Surrogate-model predictions

## θ-aluminium oxide, C hopping between interstitial positions, net charge +4
surrogate r²SCAN results
migration barrier: 1.68 eV

## 3C-carborundum, Cu hopping between interstitial positions, doubly positive
ML-HSE06 results
migration barrier: 1.93 eV